ML-r²SCAN+rVV10 with HSE06 band edges gives a F-43m InAs(110)/R-3m ScAlCO(01-12) heterostructure an E_v(InAs) - E_v(ScAlCO) of -0.43 eV. ML-r²SCAN gives Hf3MoO9 (I-4c2) (at 300 K) a lattice thermal conductivity without isotope scattering of 2.28 W/m-K.